Machine-learning estimates for real and hypothetical materials (not first-principles results)

With ML-r2SCAN, we obtain for In16Ir3Sc4 (P4/mmm, tetragonal) a mean imaginary part of the interband dielectric function from 800 to 2500 nm of 39.7.

Calculations on GePtSn2Sr (I4mm, tetragonal) with ML-r2SCAN yield a mean imaginary part of the interband dielectric function from 800 to 2500 nm of 32.4.

With ML-r2SCAN, we obtain for Al4AuY (F-43m, cubic) a mean imaginary part of the interband dielectric function from 800 to 2500 nm of 49.6.

Calculations on Pt2YZn4 (P42/mnm, tetragonal) with ML-r2SCAN yield a mean imaginary part of the interband dielectric function from 800 to 2500 nm of 36.7.

Calculations on Ir2MoNi8 (P-1, triclinic) with ML-r2SCAN yield a mean imaginary part of the interband dielectric function from 800 to 2500 nm of 81.9.

Calculations on Al2Pt2AgZn5 (P4/mbm) with ML-r2SCAN yield a mean imaginary part of the interband dielectric function from 800 to 2500 nm of 52.6.

With ML-r2SCAN, we obtain for Au3Ge2 (P-3m1, trigonal) a mean imaginary part of the interband dielectric function from 800 to 2500 nm of 51.9.

Calculations on Cr3Ir5 (Amm2, orthorhombic) with ML-r2SCAN yield a mean imaginary part of the interband dielectric function from 800 to 2500 nm of 53.8.